Estimated by a model fitted to DFT

## baddeleyite (ZrO2), Sb_Zr substitution beside C at an O site
estimated HSE06 results
complex binding energy, C_O(+6) + Sb_Zr(+1) → C_O–Sb_Zr(+7): -1.26 eV

## bulk hexagonal BN, Y substituting for B beside substitutional C on the B sublattice
ML-HSE06 results
binding energy, neutral complex from neutral partners: 0.76 eV

## bixbyite Y2O3, Mg on Y's site next to interstitial O
ML-predicted HSE06 results
pair binding energy (Mg_Y(-1) + O_i(0) → Mg_Y–O_i(-1)): 0.43 eV

## wurtzite GaN (P63mc), Fe_i interstitial beside a F interstitial
ML-estimated HSE06 results
complex binding energy for total charge 0: 0.95 eV